crystal, space group, method, conduction-band density-of-states effective mass [m0]
Ba2MgIn2Si2P6, No. 4, ML-r2SCAN, 0.84
Zr2H9C7N5, No. 12, ML-r2SCAN, 4.5
HgBaS2, No. 31, ML-r2SCAN, 0.33
Na3MnNp2Te6, No. 12, ML-r2SCAN+rVV10, 5.7